Estimated by a model fitted to DFT

## hexagonal Ti2GaN(0001) grown on cubic cobalt(111)
surrogate r2SCAN+rVV10 results
work of separation: 5.31 J m-2

## AgMg(110) on top of dinickel silicide (210) (Co2Si structure)
surrogate r2SCAN+rVV10 results
remark: this method has passed no lab check, and failed one on pairs that react
work of separation: 2.61 J m-2

## cubic HoTl(111) grown on tetragonal barium hydride bromide (001)
surrogate r2SCAN+rVV10 results
remark: this method failed a lab check: work of separation
work of separation: 0.53 J m-2

## NiAl(110) on TiO2-ended BaTiO3(001) (cubic perovskite structure)
surrogate r2SCAN+rVV10 results
remark: this method failed a lab check: a work of adhesion's change between two substrates
work of separation: 1.62 J m-2

## P4/mmm Sr2Nb5O9(001) on R3m CsGeI3(11-20)
surrogate r2SCAN+rVV10 results
remark: this method failed a lab check: work of separation
work of separation: 0.67 J m-2

## tungsten(110) [Im-3m] grown on tetragonal Ti3Ge(110)
surrogate r2SCAN+rVV10 results
work of separation: 4.36 J m-2

## P213 CoSi(110) on F-43m AlP(110)
surrogate r2SCAN+rVV10 results
remark: this method failed a lab check: work of separation
work of separation: 1.54 J m-2

## cubic platinum(111) grown on cubic neodymium monotelluride (100)
surrogate r2SCAN+rVV10 results
work of separation: 2.8 J m-2

## Fm-3m Pb(110) on Pm-3m SrZrO3(110)
surrogate r2SCAN+rVV10 results
remark: this method failed a lab check: work of separation
work of separation: 0.51 J m-2

## cubic niobium-germanium(100) grown on orthorhombic ScAlN2(010) [wurtzite (10-10)]
surrogate r2SCAN+rVV10 results
remark: this method failed a lab check: work of separation
work of separation: 3.35 J m-2

## tetragonal gold(I) bromide (001) grown on cubic silver oxide (100)
surrogate r2SCAN+rVV10 results
work of separation: 0.62 J m-2

## tungsten(100) [Im-3m] grown on orthorhombic SrSn(001)
surrogate r2SCAN+rVV10 results
work of separation: 2.33 J m-2

## AgMg(110) on top of B-terminated magnesium diboride (0001) (aluminium diboride structure)
surrogate r2SCAN+rVV10 results
remark: this method has passed no lab check, and failed one on pairs that react
work of separation: 3.33 J m-2

## Pa-3 CuS2(100) on Fm-3m CaS(100)
surrogate r2SCAN+rVV10 results
remark: this method failed a lab check: work of separation
work of separation: 0.6 J m-2

## CuZn(110) on top of nickel disilicide (110) (fluorite structure)
surrogate r2SCAN+rVV10 results
remark: this method has passed no lab check, and failed one on pairs that react
work of separation: 2.68 J m-2

## tetragonal niobium phosphide (001) grown on monoclinic molybdenum ditelluride (001)
surrogate r2SCAN+rVV10 results
work of separation: 1.98 J m-2

## hexagonal SrPd5(0001) grown on rhombohedral bismuth(0001)
surrogate r2SCAN+rVV10 results
work of separation: 2.03 J m-2

## cubic triiron aluminide (110) grown on cubic BaMoO3(110)
surrogate r2SCAN+rVV10 results
work of separation: 2.46 J m-2

## tetragonal tantalum dioxide (100) grown on tetragonal niobium phosphide (101)
surrogate r2SCAN+rVV10 results
work of separation: 1.45 J m-2

## hexagonal AuSn(10-11) grown on cubic nickel monoaluminide (110)
surrogate r2SCAN+rVV10 results
work of separation: 2.09 J m-2

## tetragonal platinum manganese (110) grown on tetragonal cesium azide (110)
surrogate r2SCAN+rVV10 results
remark: this method failed a lab check: work of separation
work of separation: 0.24 J m-2

## cubic Co2MnSi(110) grown on orthorhombic barium magnesium fluoride (010)
surrogate r2SCAN+rVV10 results
remark: this method failed a lab check: work of separation
work of separation: 0.57 J m-2

## I4/mmm WSi2(110) on Pm-3m FeCo(110)
surrogate r2SCAN+rVV10 results
work of separation: 4.48 J m-2

## Im-3m Li(110) on Imm2 SrSi6N8(110)
surrogate r2SCAN+rVV10 results
remark: this method failed a lab check: work of separation
work of separation: 2.8 J m-2

## hexagonal beryllium(0001) grown on rhombohedral PtTe(0001)
surrogate r2SCAN+rVV10 results
work of separation: 0.71 J m-2

## P4/mmm TaRu(110) on P63/mmc Sr(10-10)
surrogate r2SCAN+rVV10 results
work of separation: 2.15 J m-2

## cubic vanadium(111) grown on orthorhombic dicobalt silicide (101)
surrogate r2SCAN+rVV10 results
work of separation: 5.31 J m-2

## Fm-3m Pt(110) on Fm-3m ZrC(100)
surrogate r2SCAN+rVV10 results
work of separation: 3.74 J m-2

## hexagonal Ba4Ta2O9(0001) grown on cubic magnesium orthogermanate (111)
surrogate r2SCAN+rVV10 results
work of separation: 0.93 J m-2

## cobalt aluminide (110) on top of calcium oxide (001) (rock salt structure)
surrogate r2SCAN+rVV10 results
remark: this method failed a lab check: a work of adhesion's change between two substrates
work of separation: 0.89 J m-2

## cubic sodium telluride (110) grown on tetragonal zinc tin antimonide (110)
surrogate r2SCAN+rVV10 results
work of separation: 0.55 J m-2

## rhombohedral bismuth(01-12) grown on orthorhombic Cu2SnTe3(010)
surrogate r2SCAN+rVV10 results
work of separation: 0.35 J m-2